Estimated by a model fitted to DFT

Calculations on the In vacancy next to a vacancy left by a missing In atom in cubic In2O3 with ML-predicted HSE06 yield a Fermi-level-dependent binding energy at mid-gap of 1.31 eV.

Calculations on a complex of one Zn atom in place of a host Ge atom and a single Ga atom replacing Ge at nearest-neighbour separation in germanium with estimated HSE06 yield a binding energy (positive if they attract) (Fermi level at mid-gap) of -0.75 eV.